Neural-network predictions for possibly hypothetical materials.

Compound	Space group	Functional	Wavelength of the reflectance dip [nm]
YRuTb₄	#134	ML-r²SCAN	565
Mg4Ni4MoIrPt	R-3m	ML-r²SCAN	518
Sn₈GaSi₂	#123	ML-r²SCAN	542
YbPtGa	#62	ML-r²SCAN	472
La₃IrIn₃Ge₂	#59	ML-r²SCAN	510
Pr2BC2	C2/m	ML-r²SCAN	529
SrPd₂YCo	#166	ML-r²SCAN	518
RuZn₆	#65	ML-r²SCAN	591
Pd₂GeSn	#31	ML-r²SCAN	642
PdIr₂Mg₃	#123	ML-r²SCAN	524
La₈CuSn₁₆Pd₃	#38	ML-r²SCAN	462
Hf₃Ni₂Ga	#123	ML-r²SCAN	470